Rough figures, taken from calculations and perturbed at random.

Going by approximate HSE06 + spin-orbit coupling, the hole barrier from the first layer into the second for the junction between AlAs0.4375Sb0.5625 and GaAs0.1875Sb0.8125, coherently strained to (110)-oriented AlP0.3125Sb0.6875 should be about -0.84 eV.
The approximate r2SCAN (VASP, relaxed, k points: 3) result for the segregation energy from the bulk of an amorphous Ti0.50Si0.50 contact on Si (wide sample 9) with Se in place of the Si atom at site 1 in the film (adjacent to 2 Ti and 2 Si) is -1.8 eV.
For a system consisting of Sn migration by the interstitial mechanism in Ge (Fd-3m, diamond-cubic, charge +2), the approximate r2SCAN meta-GGA migration barrier (in all three dimensions) is about 1.35 eV.
Property: binding energy (positive if they attract) (Li_Ga(-2) + v_O(+2) → Li_Ga–v_O(0)); system: Li on Ga's site next to a vacancy of O in β-Ga2O3 (C2/m); approximate PBE0 value: about 2.39 eV.
Evaluating the lowest energy found relative to the nearest pair (charge 0, 4.41 Å apart) for an As–Al defect pair (As_{Ge}–Al_{Ge}) in rutile germanium dioxide with approximate r2SCAN meta-GGA gives 0.3 eV.
The hole barrier from the lower sheet into the upper that approximate r2SCAN+rVV10 with HSE06 band edges assigns to monolayer SnSe2 stacked on monolayer BiTeI (remark: this method failed a lab check: barrier for holes) is 0.6 eV.
Property: migration barrier (in all three dimensions); system: diffusion of Si-site C via Si vacancies in diamond-cubic silicon (charge state 0, unpaired electrons: 2) (remark: If the spin changes on the way, to 0 unpaired electrons, the barrier in r2SCAN could be as low as 2.46 eV; If the spin changes on the way, to 0 unpaired electrons, the barrier in HSE06 could be as low as 2.37 eV); approximate r2SCAN meta-GGA value: 2.70 eV.
In the case of Rh(111) on La2SiO5(100) (X1 oxyorthosilicate structure), the electron barrier from approximate r2SCAN+rVV10 with HSE06 band edges is 3.21 eV.
The approximate PBE0 functional places the transition level above valence band (+2/+1) for a vacancy–S defect pair (V_{O}–S_{O}) in monoclinic hafnium oxide (remark: a level of S_O–v_O may be missing) at about 4.6 eV.
System: Ga on Sn's site next to a vacancy of O in rutile SnO2 (P42/mnm); functional: approximate r2SCAN meta-GGA; lowest energy found relative to the nearest pair (charge +1, 3.61 Å apart): about 0.8 eV.
For F as an interstitial at the interface of GaP on Si(001) (1.69×10¹⁴ per cm²), the approximate HSE06 hybrid DFT energy relative to the main interface site (as an interstitial, in the interior of Si) is 0.38 eV.
Question: For AlGaN2(100) [wurtzite (11-20)]/InGaN2(010) [wurtzite (10-10)], what is the conduction offset (film less substrate) in approximate r2SCAN+rVV10 with HSE06 band edges? Answer: 2.19 eV.
The approximate HSE06 hybrid DFT result for the binding energy (positive if they attract) (between neutral defects) of a vacancy–Ga defect pair (V_{O}–Ga_{Ti}) in rutile titanium dioxide (remark: sensitive to the host's soft mode) is about 3.07 eV.
This section concerns the Mn-for-Al or Mn-for-Ga substitution at the heterointerface of Al0.25Ga0.75As on (001)-oriented GaAs (1.56×10¹⁴ per cm²), whose energy relative to the main interface site (in place of Al, in the second atomic layer of Al0.25Ga0.75As) in approximate r2SCAN meta-GGA is 0.0 eV.
In this work, the energy relative to the main interface site (in place of Si, in the first atomic layer of Si0.75Ge0.25) for a substitutional Tl impurity (Ge or Si site) at the Si0.75Ge0.25-on-Si(001) interface (1.69×10¹⁴ per cm²) (remark: the alloy is an ordered stand-in) at the approximate r2SCAN meta-GGA level is 0.0 eV.
We report the approximate HSE06 hybrid DFT binding energy (positive if they attract) (between neutral defects) for an Y–Y defect pair (Y_{Sn}–Y_{Sn}) in tetragonal tin monoxide as about 0.51 eV.
Result for an In–In defect pair (In_{Ge}–In_{Ge}) in diamond-cubic germanium, approximate r2SCAN meta-GGA level, transition level above valence band (-1/-2): about 0.7 eV.
Checked the approximate HSE06 hybrid DFT binding energy (positive if they attract) (Fermi level at mid-gap) for a vacancy–Ga defect pair (V_{Zn}–Ga_{Zn}) in IGZO (P2/m, #10, an ordered alloy) and got 0.98 eV.
